ML-r²SCAN gives Pt2Ag5In5 in C2/m a binding energy per atom relative to free atoms (SOC included) of 3.19 eV per atom. ML-r²SCAN gives RhPdSbAl in #216 a binding energy per atom relative to free atoms (SOC included) of 4.44 eV per atom. ML-r²SCAN predicts that Hf2Pd3Ge3 in P-4m2 has a binding energy per atom relative to free atoms (SOC included) of 5.07 eV per atom. ML-r2SCAN+rVV10 predicts that Rb2TcIBr5 in #107 has a binding energy per atom relative to free atoms (SOC included) of 3.02 eV per atom. ML-r²SCAN gives Ba2AlAtO6 in #225 a binding energy per atom relative to free atoms (SOC included) of 4.80 eV per atom. ML-r2SCAN+rVV10 gives Ca3ZrSc2Cu3Pb9 in #11 a binding energy per atom relative to free atoms (SOC included) of 3.40 eV per atom. ML-r²SCAN predicts that In4AuZn in P4/mmm has a binding energy per atom relative to free atoms (SOC included) of 2.46 eV per atom. ML-r²SCAN gives Zr12As13 (zirconium arsenide) in #10 a binding energy per atom relative to free atoms (SOC included) of 5.41 eV per atom. ML-r2SCAN+rVV10 gives Y3AcSe6 (yttrium actinium selenide) in #36 a binding energy per atom relative to free atoms (SOC included) of 5.45 eV per atom. ML-r²SCAN gives Mg5AuP (magnesium gold phosphide) in #123 a binding energy per atom relative to free atoms (SOC included) of 2.68 eV per atom. ML-r²SCAN gives Ac2Pt4Ga5 intermetallic in #65 a binding energy per atom relative to free atoms (SOC included) of 4.69 eV per atom. ML-r²SCAN gives CrAgSn5Se9 in Pma2 a binding energy per atom relative to free atoms (SOC included) of 3.16 eV per atom.